Estimates from a network trained on simulations for materials that may not exist:

Au₄Mg₁₃Pt₂Si₂Zn₁₀ (Cm) was studied in ML-r2SCAN, where its absorptive part of the interband relative permittivity at 1.5 eV equals 27.6.
Within ML-r2SCAN, Sr2Pt6GaSi (C2/m) is found to have an absorptive part of the interband relative permittivity at 1.5 eV of 20.4.
FeMnNbW (F-43m) was studied in ML-r2SCAN, where its absorptive part of the interband relative permittivity at 1.5 eV equals 37.8.
Au₃Ni₇Pr (P4mm) was studied in ML-r2SCAN, where its absorptive part of the interband relative permittivity at 1.5 eV equals 28.4.
Within ML-r2SCAN, O₁₁Pb₄V₄ (P4/mmm) is found to have an absorptive part of the interband relative permittivity at 1.5 eV of 2.15.
Within ML-r²SCAN+rVV10, HfTe₃ (P2₁/m) is found to have an absorptive part of the interband relative permittivity at 1.5 eV of 10.8.
CuRh₂Tc (P4/mmm) was studied in ML-r2SCAN, where its absorptive part of the interband relative permittivity at 1.5 eV equals 53.2.
Hf2ZrB6 (P6/mmm) was studied in ML-r2SCAN, where its absorptive part of the interband relative permittivity at 1.5 eV equals 22.9.